Properties of P6/mmm Sn$_{6}$Mn$_{5}$CoY
ML-estimated in-plane lattice constant: 5.580 Å
Properties of I4/m Rb$_{0.8}$Fe$_{1.6}$SeTe$_{0.59}$S$_{0.41}$
ML-estimated in-plane lattice constant: 7.49 Å
Properties of P6/mmm Ti0.0298Al0.0022B2Mo0.768
ML-estimated in-plane lattice constant: 3.268 Å
Properties of I4/mcm Nb$_{5}$P$_{1.8}$B$_{1.2}$
ML-estimated in-plane lattice constant: 6.55 Å